Surrogate-model predictions

estimated r²SCAN+rVV10 predicts that R3̄ MgPdF₆ (0001) on a P6₃/mmc MoTe₂ (0001) substrate has a work of separation of 0.6 J/m².
estimated r²SCAN+rVV10 gives P6222 NbGe2(10-10) on I-42d CuGaSe2(101) (remark: this method failed a lab check: work of separation) a work of separation of 1.3 J/m².
estimated r²SCAN+rVV10 predicts that P213 CoSi(100) on Fm-3m CsH(100) (remark: this method failed a lab check: work of separation) has a work of separation of 1.4 J/m².
estimated r²SCAN+rVV10 gives P4/mcc TaTe₄ (100) on an I4̄2d AgInS₂ (110) substrate (remark: this method failed a lab check: work of separation) a work of separation of 0.4 J/m².